According to ML-r²SCAN, the Sc-Al-Pd compound Sc$_4$AlPd in C2/c, #15 has a volume per atom of 21.8 Å³ per atom.